We used a machine-learned model to estimate what the named method would give for every value below; these are not calculations or measurements. Some random noise has been added.

The ML-r2SCAN+rVV10 value of the interfacial work of separation (both surfaces relaxed, impurity retained by the one that binds it more strongly) for a film of Ir(111) on Nb2O5(110) with C at 4.1 atoms per nm² at the interface (remark: this method failed a lab check: a work of adhesion's change between two substrates) is 0.7 J m-2.
ML-HSE06 puts the Eb (neutral defects, energy released on pairing) for Mg_Si–Zr_Si in diamond cubic elemental silicon at 2.0 eV.
ML-r2SCAN bulk-to-interface segregation energy for B on the Si sublattice at the interface of TiB2 (AlB2 type) on Si(111) (remark: an idealized interface): -0.2 eV.
The ML-r2SCAN result for the segregation energy (final minus initial energy as the dopant leaves the semiconductor interior for the best interface site) of the Ti2Cu3/Si(110) heterointerface hosting Se on a host lattice site (remark: an idealized interface) is -2.1 eV.
The predicted interfacial work of separation for an interface holding an amount of F equivalent to 0.44 ML between Rh(111) and α-silicon nitride-structured Si3N4(0001) (remark: not checked against measurements), using ML-r2SCAN, is about 0.87 J m-2.
